Approximate values from a learned model for possibly hypothetical materials:

Task: estimate the ML-HSE06 + spin-orbit coupling result for the Ga₀.₂₅In₀.₇₅P/In₀.₈₁₂₅Al₀.₁₈₇₅As₀.₁₂₅P₀.₈₇₅ interface (substrate: AlAs(001)).
Answer: estimated energy gap of In₀.₈₁₂₅Al₀.₁₈₇₅As₀.₁₂₅P₀.₈₇₅ 1.7 eV

Q: What does ML-DFT (r2SCAN) give for Y10Bi3S3 (P-62m)?
A: The interband contribution to ε2 at 3 eV is 9.

Task: estimate the ML-r²SCAN+rVV10 result for monoclinic C₉H₈AgN₅O₃Se₂ (P2₁).
Answer: longitudinal wave velocity 3.0 km s⁻¹

Task: estimate the ML-DFT (r2SCAN) result for CsAcRuRhF10 (P-1).
Answer: ω_max 613 1/cm

Task: estimate the ML-r²SCAN+rVV10 result for cubic NbRaO₃ (Pm-3m).
Answer: volume per atom 14 Å3/atom

Task: estimate the ML-r²SCAN+rVV10 result for amorphous P6In6Te88 (remark: a learned potential made the glass).
Answer: average bond length d_avg 2.82 angstrom

Q: What does ML-r²SCAN, of the electrons alone, at long wavelengths give for orthorhombic SnLi₄Se₄ (Pnma)?
A: The optical refractive index is 2.2.

Task: estimate the ML-DFT (r2SCAN) result for triclinic CaCu₆Y₄S₁₀ (P-1).
Answer: hydrostatic bulk modulus 75 GPa

Q: What does ML-DFT (r2SCAN) give for Ba3CaLu2Cu6O13 (Cm)?
A: The ΔE to next CB (same spin) is 0.0 eV.

Q: What does ML-DFT (r2SCAN) give for tetragonal Ba₅Ge₃ (P4/ncc)?
A: The hyperbolic window width is 0.00 eV.

Task: estimate the ML-r²SCAN+rVV10 result for monoclinic C₁₂H₁₄BiI₅N₂ (P2₁).
Answer: cohesive energy 4.4 eV/atom

Q: What does ML-hybrid DFT (HSE06) give for CsRbS3 (P21/c)?
A: The estimated minimum direct band gap is 2.9 eV.